Machine-learning estimates, not calculations

1. monoclinic Ga2O3, complex of substitutional C on the O site and Y at a site normally held by Ga at nearest-neighbour separation: ML-estimated HSE06 (remark: shallow levels aren't counted) thermodynamic charge transition level (+3/+2) from the valence band 2.27 eV
2. 3C-GaP, Ge on Ga's site next to Mg on Ga's site: ML-predicted HSE06 binding energy, neutral complex from neutral partners 2.6 eV
3. α-GaN, Ga vacancy and a vacancy on the Ga sublattice side by side: estimated HSE06 binding energy (attraction positive) for v_Ga(-1) + v_Ga(-1) → v_Ga–v_Ga(-2) 0.76 eV
4. c-Si, nearest-neighbour configuration of Cr at an interstitial site and the Li-on-Si substitution: ML-HSE06 reaction energy gain for Li_Si(-1) + Cr_i(+1) → Li_Si–Cr_i(0) 1.68 eV